# Output of a DFT surrogate for materials that may not exist (not first-principles results)

When V_Mg migration in cubic CdMg3Se4 (P-43m) (ion charge: 2, path: the easiest) is calculated with ML-HSE06 on a learned potential's paths, the E_mig is 0.88 eV.

When Ca on La's site in KNaLaNbO5 (P4/nmm) is calculated with ML-r2SCAN with HSE06 band edges (remark: further charges may be stable), the (0/-) charge transition level above the VBM is 1.23 eV.